Properties predicted by machine learning for known or invented materials (not calculations):

With ML-r2SCAN+rVV10 with HSE06 band edges, we obtain for a tetragonal SnO(001)/orthorhombic ScAlN2(110) [wurtzite (10-10)] heterostructure, fit 2 a valence offset (film less substrate) of 1.29 eV.

Calculations on Cs2S (cesium sulfide) (Fm-3m, No. 225) (at a temperature of 300 K) with ML-DFT-r2SCAN yield an isotopically pure lattice thermal conductivity of 1.71 W/(m K).

With ML-DFT-r2SCAN, we obtain for the (100) face of YGaO3 (yttrium gallium oxide) (Pnma, No. 62) an ionization energy of 6.49 eV.

With ML-DFT-r2SCAN, we obtain for Ba4LiB3N6 (Im-3m, No. 229) an estimated band gap of 2.55 eV.